Estimates, from a fitted model

We study PrPdO [P-62m, #189], whose ML-estimated lattice constant c is 5.9 Å.